Machine-learning estimates, not calculations

Calculations on the Scᵢ-Re_Sc complex in cubic Sc₂O₃ (space group Ia3̄) with ML-predicted HSE06 yield a binding energy (positive if they attract) (Re_Sc(-2) + Sc_i(0) → Re_Sc–Sc_i(-2)) of 2.68 eV.
Calculations on the Zr_Sr-Sc_Ti complex in tetragonal TiSrO₃ with ML-estimated HSE06 yield a binding energy (positive if they attract) (between neutral defects) of 3.08 eV.
With surrogate HSE06, we obtain for the Fe_Si-Cl_C complex in 4H-SiC (remark: shallow levels aren't counted) a transition level above valence band (0/-1) of 2.88 eV.
With ML-HSE06, we obtain for the Naᵢ-O_Hf complex in baddeleyite-type HfO₂ (remark: shallow levels aren't counted) a transition level above valence band (-1/-2) of 3.94 eV.